Surrogate-model predictions for known or invented materials (not first-principles results).

We ran ML-DFT (r2SCAN) on amorphous Sb72Ta28 oxynitride with 7% N (remark: a learned potential made the glass) and found that its predicted gap with tail states is 2.6 eV.

When amorphous Al₃₉.₅Sc₃.₉O₃₉.₆N₁₇ is calculated with ML-DFT (r2SCAN) (remark: a learned potential made the glass), the predicted gap with tail states is 3.1 eV.

When amorphous Sb30Ge13As4Se53 is calculated with ML-r2SCAN+D3 (remark: a learned potential made the glass), the predicted gap without tail states is 1.4 eV.

When amorphous Si₃₃.₁Sr₄.₅O₄₅.₅N₁₆.₈ is calculated with ML-DFT (r2SCAN) (remark: a learned potential made the glass), the predicted gap with tail states is 3.5 eV.

When amorphous Sb46Ti35Al19 oxide is calculated with ML-hybrid DFT (HSE06) (remark: a learned potential made the glass), the predicted gap with tail states is 3.9 eV.

We ran ML-hybrid DFT (HSE06) on amorphous germanium-tellurium-selenium (22 at.% Ge, 57 at.% Te and 21 at.% Se) (remark: a learned potential made the glass) and found that its predicted gap without tail states is 1.5 eV.

We ran ML-hybrid DFT (HSE06) on AlLaScSiOx glass (Al:La:Sc:Si = 41:30:19:10) (remark: a learned potential made the glass) and found that its predicted gap with tail states is 5.4 eV.

When amorphous Si₂₂.₇La₈.₂Sc₄.₆O₆₄.₅ is calculated with ML-hybrid DFT (HSE06) (remark: a learned potential made the glass), the predicted gap with tail states is 5.8 eV.

We ran ML-hybrid DFT (HSE06) on amorphous Si₁₃.₃Al₉.₆Ta₇.₉Sc₃.₄O₆₅.₈ (remark: a learned potential made the glass) and found that its predicted gap with tail states is 5.1 eV.

We ran ML-hybrid DFT (HSE06) on amorphous Si₁₉.₅Y₉.₇Al₆.₉O₆₃.₉ (remark: a learned potential made the glass) and found that its predicted gap with tail states is 5.8 eV.

We ran ML-r2SCAN+D3 on amorphous germanium-silicon-arsenic-tellurium-sulfur (39 at.% Ge, 11 at.% Si, 9 at.% As, 36 at.% Te and 5 at.% S) (remark: a learned potential made the glass) and found that its predicted gap without tail states is 1.1 eV.

We ran ML-r2SCAN+D3 on amorphous arsenic-antimony (19 at.% As and 81 at.% Sb) (remark: a learned potential made the glass) and found that its predicted gap without tail states is 1.0 eV.

We ran ML-hybrid DFT (HSE06) on amorphous germanium-antimony-selenium (16 at.% Ge, 6 at.% Sb and 78 at.% Se) (remark: a learned potential made the glass) and found that its predicted gap without tail states is 2.2 eV.

We ran ML-r2SCAN+D3 on amorphous germanium-arsenic-antimony-tellurium-sulfur (13 at.% Ge, 42 at.% As, 7 at.% Sb, 7 at.% Te and 31 at.% S) (remark: a learned potential made the glass) and found that its predicted gap without tail states is 1.5 eV.

We ran ML-r2SCAN+D3 on amorphous Sb4Si2Te94 (remark: a learned potential made the glass) and found that its predicted gap without tail states is 0.9 eV.

We ran ML-DFT (r2SCAN) on amorphous Si94La6 oxynitride with 40% N (remark: a learned potential made the glass) and found that its predicted gap with tail states is 3.3 eV.

We ran ML-r2SCAN+D3 on amorphous Si19Ge17S64 (remark: a learned potential made the glass) and found that its predicted gap without tail states is 2.6 eV.

We ran ML-hybrid DFT (HSE06) on amorphous Ga₃₅.₆La₄.₄O₆₀ (remark: a learned potential made the glass) and found that its predicted gap with tail states is 4.3 eV.

We ran ML-r2SCAN+D3 on amorphous aluminum-germanium-selenium (15 at.% Al, 21 at.% Ge and 64 at.% Se) (remark: a learned potential made the glass) and found that its predicted gap without tail states is 1.8 eV.

We ran ML-DFT (r2SCAN) on amorphous Si₁₉.₉Al₁₄.₁Y₅.₁O₄₅.₇N₁₅.₂ (remark: a learned potential made the glass) and found that its predicted gap with tail states is 3.6 eV.

When amorphous Si₂₂.₁Sr₉.₄La₆O₆₂.₅ is calculated with ML-hybrid DFT (HSE06) (remark: a learned potential made the glass), the predicted gap with tail states is 5.6 eV.

When amorphous Si₂₂.₃Sc₁₁.₆Sr₇.₄O₃₇.₆N₂₁.₁ is calculated with ML-DFT (r2SCAN) (remark: a learned potential made the glass), the predicted gap with tail states is 3.2 eV.

When amorphous gallium-germanium-arsenic-sulfur (14 at.% Ga, 11 at.% Ge, 34 at.% As and 41 at.% S) is calculated with ML-hybrid DFT (HSE06) (remark: a learned potential made the glass), the predicted gap without tail states is 2.1 eV.

When amorphous germanium-tellurium-selenium (14 at.% Ge, 78 at.% Te and 8 at.% Se) is calculated with ML-r2SCAN+D3 (remark: a learned potential made the glass), the predicted gap without tail states is 1.0 eV.